Estimates, from a fitted model

# ML-estimated elastic constant C11 [GPa]; ML-estimated melting point [K]; ML-estimated incompressibility [GPa]; ML-estimated Debye temperature [K]; ML-estimated formation enthalpy [eV/atom]
Ge0.4W1.6N 473, 2082, 335, 377, -0.17
RbNaSO4 64, 1034, 35.1, 343, -2.09
Ni2Ge 233, 1310, 178, 339, -0.31
Gd0.9708Re0.0292 67, 1457, 38.3, 176, -0.06
SiAg3 148, 1040, 106, 251, 0.04
ScLiSe2 101, 1605, 47.6, 302, -1.80
HHf2 214, 1817, 122, 281, -0.37
Mo3Sb5.7Te1.3 177, 1476, 111, 275, -0.16